Machine-learning estimates for possibly hypothetical materials

Q: What does an ML model of the study of adsorption in HSE06 (starting from r2SCAN+rVV10's structures) give for Ag3SnTe4(001) (space group I-42m)?
A: The DFT-HSE06 adsorption energy of atomic sulfur is 0.67 eV.